Learned estimates of DFT results for known or invented materials.

With ML-HSE06, we obtain for SrMg3InGeO8 (I4/mmm) an estimated energy band gap of 0.04 eV.